# Values estimated by a neural network for real and hypothetical materials (not simulated directly)

We ran ML-DFT (r2SCAN) on La3In5O12 (Ia-3d) and found that its stiffness coefficient c44 is 56.0 GPa.

When Ta2Ga3Co4Cu7 (P-6m2) is calculated with ML-DFT (r2SCAN), the stiffness coefficient c44 is 56.9 GPa.

We ran ML-DFT (r2SCAN) on Rb2Ca3Si3O10 (C2/c) and found that its stiffness coefficient c44 is 42.0 GPa.

We ran ML-DFT (r2SCAN) on ordered Zr0.75Hf0.25Sb (R3) and found that its stiffness coefficient c44 is 57.1 GPa.

We ran ML-DFT (r2SCAN) on Fe6WAl (Pm-3) and found that its stiffness coefficient c44 is 100.6 GPa.

We ran ML-DFT (r2SCAN) on AlZrZnCu (Pmmm) and found that its stiffness coefficient c44 is 76.9 GPa.

We ran ML-DFT (r2SCAN) on Pt4Zn5 (I4/mmm) and found that its stiffness coefficient c44 is 76.3 GPa.

When Mg2InO (R-3m) is calculated with ML-DFT (r2SCAN), the stiffness coefficient c44 is 20.5 GPa.

When Y2Sc9Ni14Bi13 (P2) is calculated with ML-DFT (r2SCAN), the stiffness coefficient c44 is 49.4 GPa.

When CaCr2AsAl (P4/nmm) is calculated with ML-DFT (r2SCAN), the stiffness coefficient c44 is 48.6 GPa.

We ran ML-r2SCAN+rVV10 on Pd2CuAuSb2 (P-6m2) and found that its stiffness coefficient c44 is 13.0 GPa.

When Ca2Cu2S3 (P6_3/mmc) is calculated with ML-r2SCAN+rVV10, the stiffness coefficient c44 is 33.8 GPa.